Machine-learning estimates, not calculations

| crystal | method | remark | result |
|---|---|---|---|
| CuZn(110)/CuAl2-structured ditantalum silicide (101) interface | ML-estimated r2SCAN+rVV10 | this method has passed no lab check, and failed one on pairs that react | work of separation (WoS) 3.54 J/m² |
| orthorhombic Ir2Si(001)/L12 ScRh3(100) stack | ML-estimated r2SCAN+rVV10 | - | work of interfacial separation 4.22 J/m² |
| cubic zirconium carbide (100)/cubic rubidium auride oxide (100) stack | ML-estimated r2SCAN+rVV10 | this method failed a lab check: work of separation | work of interfacial separation 0.73 J/m² |
| tetragonal bismuth oxyfluoride (001)/monoclinic gallium telluride (20-1) stack | ML-estimated r2SCAN+rVV10 | - | work of interfacial separation 0.23 J/m² |
| tetragonal titanium aluminide (001)/fcc silver(100) stack | ML-estimated r2SCAN+rVV10 | - | work of interfacial separation 3.61 J/m² |
| nickel(001)/anti-CdI2-structured tantalum hemicarbide (0001) interface | ML-estimated r2SCAN+rVV10 | this method has passed no lab check, and failed one on pairs that react | work of separation (WoS) 5.67 J/m² |
| fcc gold(111)/rosiaite-type lead metaantimonate (10-12) stack | ML-estimated r2SCAN+rVV10 | this method failed a lab check: work of separation | work of interfacial separation 0.81 J/m² |
| tetragonal VNi3(001)/cubic Cu3Au(100) stack | ML-estimated r2SCAN+rVV10 | - | work of interfacial separation 4.24 J/m² |
| tetragonal Cs2HgO2(001)/cubic indium oxide (100) stack | ML-estimated r2SCAN+rVV10 | - | work of interfacial separation 0.94 J/m² |
| copper(111)/rock salt-structured scandium nitride (001) interface | ML-estimated r2SCAN+rVV10 | this method failed its lab check | work of separation (WoS) 1.56 J/m² |
| hexagonal cadmium sulfide (11-20)/cubic lead selenide (111) stack | ML-estimated r2SCAN+rVV10 | - | work of interfacial separation 0.46 J/m² |
| α2-Ti3Al(10-10)/perovskite yttrium scandate (110) stack | ML-estimated r2SCAN+rVV10 | this method failed a lab check: work of separation | work of interfacial separation 2.53 J/m² |
| hexagonal rhenium(0001)/tetragonal Ca4Sb2O(001) stack | ML-estimated r2SCAN+rVV10 | this method failed a lab check: work of separation | work of interfacial separation 1.7 J/m² |
| C15 ZrW2(110)/rhombohedral HgIn(11-20) stack | ML-estimated r2SCAN+rVV10 | - | work of interfacial separation 3.22 J/m² |
| cubic zinc ferrite (100)/cubic SnF3(100) stack | ML-estimated r2SCAN+rVV10 | - | work of interfacial separation 1.54 J/m² |
| calcium(111)/orthorhombic perovskite-structured calcium stannate (001) interface | ML-estimated r2SCAN+rVV10 | this method failed a lab check: a work of adhesion's change between two substrates | work of separation (WoS) 3.23 J/m² |
| trigonal Sb2Te(0001)/cubic aluminum phosphide (111)A stack | ML-estimated r2SCAN+rVV10 | this method failed a lab check: work of separation | work of interfacial separation 0.86 J/m² |
| P-62m TaN(10-10) on Cmcm CaAg(111) | ML-estimated r2SCAN+rVV10 | - | work of interfacial separation 2.89 J/m² |
| monoclinic tantalum diarsenide (20-1)/silica(001) [P4_12_12] stack | ML-estimated r2SCAN+rVV10 | this method failed a lab check: work of separation | work of interfacial separation 1.18 J/m² |
| bcc vanadium(100)/monoclinic gallium oxide (100) stack | ML-estimated r2SCAN+rVV10 | this method failed a lab check: work of separation | work of interfacial separation 2.67 J/m² |
| tetragonal niobium phosphide (001)/cubic HfW2(100) stack | ML-estimated r2SCAN+rVV10 | - | work of interfacial separation 4.48 J/m² |
| I4/mmm Mn2Au(110) on P63mc MoN(10-10) | ML-estimated r2SCAN+rVV10 | - | work of interfacial separation 2.87 J/m² |
| Pm-3m CoGa(110) on P63/mmc PtSb(10-11) | ML-estimated r2SCAN+rVV10 | - | work of interfacial separation 2.27 J/m² |
| tetragonal dihafnium silicide (101)/B2 TiTc(100) stack | ML-estimated r2SCAN+rVV10 | - | work of interfacial separation 4.78 J/m² |
| bcc radium(100)/orthorhombic germanium selenide (001) stack | ML-estimated r2SCAN+rVV10 | this method failed a lab check: work of separation | work of interfacial separation 1.53 J/m² |
| bcc molybdenum(100)/fluorite-type nickel disilicide (110) stack | ML-estimated r2SCAN+rVV10 | - | work of interfacial separation 4.29 J/m² |
| orthorhombic scandium digermanide (021)/cubic LaRu2(110) stack | ML-estimated r2SCAN+rVV10 | - | work of interfacial separation 3.45 J/m² |
| bcc molybdenum(110)/tetragonal Pd4Se(100) stack | ML-estimated r2SCAN+rVV10 | - | work of interfacial separation 4.56 J/m² |
| Pb(111) on WB(112) (α-MoB structure) | ML-estimated r2SCAN+rVV10 | this method has passed no lab check, and failed one on pairs that react | work of separation (WoS) 1.55 J/m² |
| P6/mmm LaZn5(11-21) on P63/mmc TiSe(10-10) | ML-estimated r2SCAN+rVV10 | - | work of interfacial separation 1.5 J/m² |
| Fm-3m LiH(100) on R-3c TeO3(11-20) | ML-estimated r2SCAN+rVV10 | - | work of interfacial separation 3.1 J/m² |
| fcc palladium(111)/C15 HfMo2(111) stack | ML-estimated r2SCAN+rVV10 | - | work of interfacial separation 5.33 J/m² |